Compound; Method; Remark; Work of interfacial separation [J m-2]
β-KBiS2(10-11)/rhombohedral Bi2GeTe4(0001); ML-r2SCAN+rVV10; this method failed a lab check; 0.25
Fm-3m Cu(111) on P4/nmm ZrSiSe(001); ML-r2SCAN+rVV10; this method failed a lab check; 1.17
tetragonal ScVO4(101)/cubic ZnGa2O4(110), fit 2; ML-r2SCAN+rVV10; this method failed a lab check; 1.39
rhombohedral RbTbSe2(0001)/rhombohedral GeSb2Te4(0001); ML-r2SCAN+rVV10; this method failed a lab check; 0.25
cubic ScS(100)/cubic MgAl2O4(111); ML-r2SCAN+rVV10; this method failed a lab check; 1.92
wurtzite-stannite Cu2MgSiSe4(110)/orthorhombic TlF(100); ML-r2SCAN+rVV10; this method failed a lab check; 0.26
δ-Ni2Si(001)/rhombohedral CaPdF6(01-12); ML-r2SCAN+rVV10; this method failed a lab check; 3.19
cubic TiIr3(100)/tetragonal W5Si3(110); ML-r2SCAN+rVV10; this method failed a lab check; 5.87
AlB2-type YSi2(10-11)/orthorhombic HfGeTe4(010); ML-r2SCAN+rVV10; this method failed a lab check; 0.43
cubic CaSe(100)/ferroelectric orthorhombic HfO2(100); ML-r2SCAN+rVV10; this method failed a lab check; 0.89
bcc Li(100)/orthorhombic OsP2(010), fit 2; ML-r2SCAN+rVV10; this method failed a lab check; 2.21
monoclinic NbAs2(20-1)/tetragonal BaTiO3(110); ML-r2SCAN+rVV10; this method failed a lab check; 0.93
I4/mmm In(101) on Pnma TiSi(001), fit 3; ML-r2SCAN+rVV10; this method failed a lab check; 1.71
orthorhombic BaSiO3(001)/cubic GaAs(100); ML-r2SCAN+rVV10; this method failed a lab check; 0.75
cubic LuRh2(111)/tetragonal Ba4As2O(001); ML-r2SCAN+rVV10; this method failed a lab check; 1.67
hexagonal MoC(11-20)/tetragonal CuGaSe2(110); ML-r2SCAN+rVV10; this method failed a lab check; 2.00
rhombohedral B13C2(0001)/orthorhombic CuSbS2(001); ML-r2SCAN+rVV10; this method failed a lab check; 2.16
cubic Ca(111)/half-Heusler LiZnN(100); ML-r2SCAN+rVV10; this method failed a lab check; 2.01
rhombohedral GeSb2Te4(0001)/hexagonal Zr(0001); ML-r2SCAN+rVV10; this method failed a lab check; 2.18
fcc Al(111)/hexagonal ZrB2(10-11); ML-r2SCAN+rVV10; this method failed a lab check; 2.68
Im-3m Ta(110) on Pnma LaYO3(001), fit 3; ML-r2SCAN+rVV10; this method failed a lab check; 2.24
Pmn21 WTe2(001) on Pna21 ZnSiN2(010); ML-r2SCAN+rVV10; this method failed a lab check; 0.38
rock-salt NdS(100)/cubic Si(110), fit 4; ML-r2SCAN+rVV10; this method failed a lab check; 1.66
Pm-3m LaPd3(100) on F-43m BAs(110); ML-r2SCAN+rVV10; this method failed a lab check; 2.46
TiSi2(111) (Fddd)/Zr2S(10-12) (P6_3/mmc); ML-r2SCAN+rVV10; this method failed a lab check; 3.19
bcc W(111)/orthorhombic MoO3(100); ML-r2SCAN+rVV10; this method failed a lab check; 2.80
rhombohedral La4Ti3O12(0001)/tetragonal CuInSe2(101); ML-r2SCAN+rVV10; this method failed a lab check; 0.63
tetragonal CuInSe2(101)/cubic BAs(100); ML-r2SCAN+rVV10; this method failed a lab check; 1.27
Cmc21 BaZnF4(110) on F-43m BN(110); ML-r2SCAN+rVV10; this method failed a lab check; 1.28
anti-bixbyite Mg3P2(100)/pyrite-type PtAs2(110); ML-r2SCAN+rVV10; this method failed a lab check; 1.44
Pm-3m HfRu(110) on P63mc InN(10-10); ML-r2SCAN+rVV10; this method failed a lab check; 3.27
cubic TaN(100)/orthorhombic MgTi2O5(110); ML-r2SCAN+rVV10; this method failed a lab check; 1.59